Estimates, from a fitted model

For each compound: ML-estimated electron affinity [eV]; ML-estimated high-frequency dielectric constant; ML-estimated shear modulus [GPa]
Hf4ZnHgS4N4: 4.0 7.1 56
trigonal CaCu2SnS4 (P3_1): 3.7 6.2 20
PtCN2Cl3F5: 4.8 2.72 5.0
B2H8AuS2BrN4: 3.7 3.44 8
Be2.9Mg0.1N2: 0.9 4.23 170
CsY2K3Te5: 1.9 4.92 11
SrErAgS3: 2.8 5.8 32
AgZn2S4: 4.4 6.8 21
ErZn9P7: 3.7 11.5 45
trigonal BaAg2SnO4 (P3_1): 3.8 4.19 23
cubic Zn2O (Pn-3m): 4.0 6.6 21
TiS1.92Se0.08: 5.8 14.9 28
Ba3EuB2S7: 2.9 4.56 19
orthorhombic As3N5 (Imm2): 4.0 5.6 46
Rb2Ga3WI9Br6: 4.0 4.18 5.4
Tb2BiI3Br6: 3.5 4.50 7.9
hexagonal Sr0.4Sn1.6N2 (P6_3mc): 3.5 6.9 61
Sr2Li2Ca2Si2N6: 0.18 4.70 59
As2BY: 3.9 11.3 44
SrH5N2SnBr3: 2.6 3.63 9
cubic TaH5N2OBr3 (Pm-3m): 3.9 3.60 9
Zn3Co6CuNiS14: 4.8 12.9 43
H6PdCNCl3: 3.9 3.04 6.4
Li5SiSb3: 3.1 9.8 22
Na2Se0.56S0.44: 1.5 3.51 17
MgAg2GeO4: 4.8 3.55 17
CsLi2Sb (Fm-3m): 1.6 6.5 11
Cd3Cu6Ge4Se13: 4.6 9.4 23
Ba2Cu4Ge2OsS10: 3.8 6.3 27
RbAg: 2.0 6.1 4.9
Sc4Ge3S9: 3.9 8.0 31
CsNa2P: 1.3 6.4 9